According to ML-r2SCAN with spin–orbit coupling, rhombohedral Cs4ZnP2 in #166 has a valence-band spin splitting of 0.00 meV.